According to ML-HSE06 with spin–orbit coupling, the interface of In0.6875Al0.3125As0.1875P0.8125 with Hg0.5Zn0.5S0.625Se0.375 (substrate: GaAs(001)) (remark: this method failed a lab check) has an Ec(second layer) - Ec(first layer) of -1.00 eV.
At the ML-HSE06 with spin–orbit coupling level, the interface of AlP with In0.5625Al0.4375As (substrate: In0.5Al0.5As0.5625P0.4375(001)) (remark: this method failed a lab check) shows an Ec(second layer) - Ec(first layer) of 0.26 eV.
According to ML-HSE06 with spin–orbit coupling, In0.875Ga0.125As0.125P0.875/ZnS0.25Se0.75 on GaAs(001) (remark: this method failed a lab check) has an Ec(second layer) - Ec(first layer) of 0.37 eV.
At the ML-HSE06 with spin–orbit coupling level, the interface of InAs0.75P0.25 with In0.75Al0.125Ga0.125As (substrate: In0.625Al0.375As(001)) (remark: this method failed a lab check) shows an Ec(second layer) - Ec(first layer) of 0.07 eV.
According to ML-HSE06 with spin–orbit coupling, the interface of In0.875Ga0.125As0.1875P0.8125 with Al0.625Ga0.375As0.4375Sb0.5625 (substrate: In0.6875Ga0.3125Sb(001)) (remark: this method failed a lab check) has an Ec(second layer) - Ec(first layer) of 0.71 eV.
According to ML-HSE06 with spin–orbit coupling, the interface of GaAs0.875Sb0.125 with In0.125Al0.875As0.375P0.625 (substrate: GaAs(001)) (remark: this method failed a lab check) has an Ec(second layer) - Ec(first layer) of -0.03 eV.
At the ML-HSE06 with spin–orbit coupling level, the interface of Al0.6875Ga0.3125P0.625Sb0.375 with In0.75Ga0.25As (substrate: InAs0.25P0.75(001)) (remark: this method failed a lab check) shows an Ec(second layer) - Ec(first layer) of -0.72 eV.
According to ML-HSE06 with spin–orbit coupling, the interface of In0.0625Al0.9375As0.5P0.5 with In0.5Ga0.5P (substrate: GaAs(001)) (remark: this method failed a lab check) has an Ec(second layer) - Ec(first layer) of 0.21 eV.
At the ML-HSE06 with spin–orbit coupling level, the interface of Si0.59375Ge0.40625 with Ge0.90625Sn0.09375 (substrate: Ge(110)) (remark: this method failed a lab check) shows an Ec(second layer) - Ec(first layer) of 0.08 eV.
According to ML-HSE06 with spin–orbit coupling, the interface of In0.25Al0.5Ga0.25Sb with In0.125Al0.875As0.4375Sb0.5625 (substrate: In0.5Ga0.5As(001)) (remark: this method failed a lab check) has an Ec(second layer) - Ec(first layer) of 0.00 eV.
At the ML-HSE06 with spin–orbit coupling level, the interface of CdSe with MgSe (substrate: GaSb(001)) (remark: this method failed a lab check) shows an Ec(second layer) - Ec(first layer) of 1.27 eV.
At the ML-HSE06 with spin–orbit coupling level, the interface of In0.3125Al0.6875As0.5625P0.4375 with Zn0.6875Mg0.3125S0.3125Se0.6875 (substrate: GaAs(001)) (remark: this method failed a lab check) shows an Ec(second layer) - Ec(first layer) of -0.07 eV.
At the ML-HSE06 with spin–orbit coupling level, the interface of AlAs0.5Sb0.5 with Al0.4375Ga0.5625As (substrate: GaAs(001)) (remark: this method failed a lab check) shows an Ec(second layer) - Ec(first layer) of 0.32 eV.
At the ML-HSE06 with spin–orbit coupling level, the interface of In0.125Al0.875As0.0625P0.9375 with AlAs0.4375P0.5625 (substrate: GaAs(001)) (remark: this method failed a lab check) shows an Ec(second layer) - Ec(first layer) of 0.03 eV.
At the ML-HSE06 with spin–orbit coupling level, the interface of In0.0625Al0.5625Ga0.375As0.9375P0.0625 with InP (substrate: InP(001)) (remark: this method failed a lab check) shows an Ec(second layer) - Ec(first layer) of -0.43 eV.
According to ML-HSE06 with spin–orbit coupling, the interface of GaAs0.3125Sb0.6875 with In0.1875Al0.3125Ga0.5As (substrate: In0.05Ga0.95As(001)) (remark: this method failed a lab check) has an Ec(second layer) - Ec(first layer) of -0.10 eV.
According to ML-HSE06 with spin–orbit coupling, the interface of Si0.8125Ge0.125Sn0.0625 with In0.0625Al0.625Ga0.3125As (substrate: Si0.875Ge0.125(001)) (remark: this method failed a lab check) has an Ec(second layer) - Ec(first layer) of 0.32 eV.
At the ML-HSE06 with spin–orbit coupling level, the interface of In0.875Ga0.125P with In0.25Ga0.75P (substrate: InP(001)) (remark: this method failed a lab check) shows an Ec(second layer) - Ec(first layer) of 0.19 eV.
At the ML-HSE06 with spin–orbit coupling level, AlP0.0625Sb0.9375/In0.5625Al0.4375P on GaAs(001) (remark: this method failed a lab check) shows an Ec(second layer) - Ec(first layer) of 0.22 eV.
At the ML-HSE06 with spin–orbit coupling level, GaAs0.0625Sb0.9375/In0.75Ga0.25P on In0.875Al0.125As(001) (remark: this method failed a lab check) shows an Ec(second layer) - Ec(first layer) of -0.39 eV.
At the ML-HSE06 with spin–orbit coupling level, the interface of In0.3125Ga0.6875As0.75P0.25 with In0.625Ga0.375P (substrate: InP(001)) (remark: this method failed a lab check) shows an Ec(second layer) - Ec(first layer) of 0.26 eV.
According to ML-HSE06 with spin–orbit coupling, Ge/Al0.5625Ga0.4375As0.4375Sb0.5625 on GaAs(110) (remark: this method failed a lab check) has an Ec(second layer) - Ec(first layer) of -0.02 eV.
At the ML-HSE06 with spin–orbit coupling level, Al0.9375Ga0.0625Sb/In0.8125Al0.0625Ga0.125As0.375P0.625 on InP(001) (remark: this method failed a lab check) shows an Ec(second layer) - Ec(first layer) of -0.64 eV.
At the ML-HSE06 with spin–orbit coupling level, the interface of In0.375Al0.625As0.625P0.375 with In0.5625Al0.4375P (substrate: GaAs0.875Sb0.125(110)) (remark: this method failed a lab check) shows an Ec(second layer) - Ec(first layer) of 0.00 eV.
According to ML-HSE06 with spin–orbit coupling, the interface of GaSb with In0.6875Al0.3125P (substrate: InP(001)) (remark: this method failed a lab check) has an Ec(second layer) - Ec(first layer) of -0.15 eV.
At the ML-HSE06 with spin–orbit coupling level, the interface of Hg0.6875Mg0.3125Te with Cd0.125Mg0.875Te (substrate: CdTe(001)) (remark: this method failed a lab check) shows an Ec(second layer) - Ec(first layer) of 1.41 eV.
According to ML-HSE06 with spin–orbit coupling, the interface of In0.9375Ga0.0625As with Al0.625Ga0.375As0.4375Sb0.5625 (substrate: InP(001)) (remark: this method failed a lab check) has an Ec(second layer) - Ec(first layer) of 1.22 eV.
According to ML-HSE06 with spin–orbit coupling, the interface of AlSb with Cd0.375Mg0.625Se (substrate: MgS0.3125Se0.6875(001)) (remark: this method failed a lab check) has an Ec(second layer) - Ec(first layer) of -0.47 eV.
At the ML-HSE06 with spin–orbit coupling level, the interface of Ge0.9375Sn0.0625 with In0.5Al0.1875Ga0.3125P (substrate: GaAs0.3125Sb0.6875(001)) (remark: this method failed a lab check) shows an Ec(second layer) - Ec(first layer) of 0.58 eV.
According to ML-HSE06 with spin–orbit coupling, the interface of Al0.4375Ga0.5625As0.375P0.625 with Al0.375Ga0.625As (substrate: InP(001)) (remark: this method failed a lab check) has an Ec(second layer) - Ec(first layer) of 0.08 eV.
At the ML-HSE06 with spin–orbit coupling level, the interface of Zn0.5Cd0.5Se with Zn0.1875Cd0.8125S0.9375Se0.0625 (substrate: InAs(001)) (remark: this method failed a lab check) shows an Ec(second layer) - Ec(first layer) of -0.04 eV.
According to ML-HSE06 with spin–orbit coupling, the interface of Hg0.4375Zn0.5625S with In0.3125Ga0.6875As0.75P0.25 (substrate: AlAs0.25P0.75(001)) (remark: this method failed a lab check) has an Ec(second layer) - Ec(first layer) of 0.58 eV.